Ag3Co2Fe2Fr3F17 (space group P-31m), evaluated at temperature T = 300 K
functional: ML-r2SCAN+U
isotopically pure lattice thermal conductivity: 0.90 W/(m K)